Within ML-r2SCAN+rVV10, Li<sub>2</sub>MgSnTe<sub>4</sub> (I-42m) is found to have an isotope-pure κ<sub>ph</sub> at T = 300 K, averaged over directions (BTE, r2SCAN) of 4.4 W m-1 K-1.

Within ML-r2SCAN+rVV10, Ca<sub>2</sub>Ta<sub>2</sub>O<sub>7</sub> (P-1) is found to have an isotope-pure κ<sub>ph</sub> at T = 300 K, averaged over directions (BTE, r2SCAN) of 2.79 W m-1 K-1.

MgCd<sub>4</sub>S<sub>5</sub> (I-4) (temperature: 300) was studied in ML-r2SCAN+rVV10, where its isotope-pure κ<sub>ph</sub> at T = 300 K, averaged over directions (BTE, r2SCAN) equals 7.3 W m-1 K-1.

Be<sub>4</sub>Al<sub>6</sub>O<sub>13</sub> (I-43m) (temperature: 300) was studied in ML-r²SCAN, where its isotope-pure κ<sub>ph</sub> at T = 300 K, averaged over directions (BTE, r2SCAN) equals 30.0 W m-1 K-1.

Within ML-r²SCAN, Be<sub>5</sub>Zn<sub>5</sub>Se<sub>4</sub>S<sub>6</sub> (Ibam) (T = 300 K) is found to have a lattice thermal conductivity κ<sub>pure</sub> of isotopically pure material of 11.7 W m-1 K-1.

Within ML-r2SCAN+U, MgV<sub>4</sub>As<sub>2</sub>O<sub>14</sub> (I-4) (T = 300 K) is found to have a lattice thermal conductivity κ<sub>pure</sub> of isotopically pure material of 1.48 W m-1 K-1.

Rb<sub>2</sub>LiGeBr<sub>5</sub> (Pccm) was studied in ML-r2SCAN+rVV10, where its isotope-pure κ<sub>ph</sub> at T = 300 K, averaged over directions (BTE, r2SCAN) equals 0.42 W m-1 K-1.

Ag<sub>2</sub>CaTe<sub>2</sub> (P4<sub>3</sub>2<sub>1</sub>2) was studied in ML-r²SCAN, where its isotope-pure κ<sub>ph</sub> at T = 300 K, averaged over directions (BTE, r2SCAN) equals 0.47 W m-1 K-1.

Within ML-r²SCAN, Ti<sub>2</sub>CoIrSb<sub>2</sub> (Pm) (temperature: 300) is found to have an isotope-pure κ<sub>ph</sub> at T = 300 K, averaged over directions (BTE, r2SCAN) of 14.8 W m-1 K-1.

Within ML-r2SCAN+rVV10, K<sub>2</sub>MoS<sub>4</sub> (Pnma) (T = 300 K) is found to have a lattice thermal conductivity κ<sub>pure</sub> of isotopically pure material of 0.51 W m-1 K-1.

CsLaZnTe<sub>3</sub> (Cmcm) (T = 300 K) was studied in ML-r2SCAN+rVV10, where its lattice thermal conductivity κ<sub>pure</sub> of isotopically pure material equals 0.84 W m-1 K-1.

TiTaFeCoAs<sub>2</sub> (Pmm2) (T = 300 K) was studied in ML-r²SCAN, where its lattice thermal conductivity κ<sub>pure</sub> of isotopically pure material equals 21.8 W m-1 K-1.

Cs<sub>3</sub>TlV<sub>2</sub>Po<sub>2</sub>Se<sub>4</sub> (C2/m) (T = 300 K) was studied in ML-r²SCAN, where its lattice thermal conductivity κ<sub>pure</sub> of isotopically pure material equals 0.280 W m-1 K-1.

Within ML-r2SCAN+rVV10, MgCoS<sub>2</sub> (Pmn2<sub>1</sub>) is found to have an isotope-pure κ<sub>ph</sub> at T = 300 K, averaged over directions (BTE, r2SCAN) of 15.0 W m-1 K-1.

Li3V2Bi2RuO12 (P2/c) was studied in ML-r²SCAN, where its isotope-pure κ<sub>ph</sub> at T = 300 K, averaged over directions (BTE, r2SCAN) equals 1.62 W m-1 K-1.

Within ML-r2SCAN+U, Na<sub>2</sub>CoSiO<sub>4</sub> (Pna2<sub>1</sub>) (T = 300 K) is found to have a lattice thermal conductivity κ<sub>pure</sub> of isotopically pure material of 3.7 W m-1 K-1.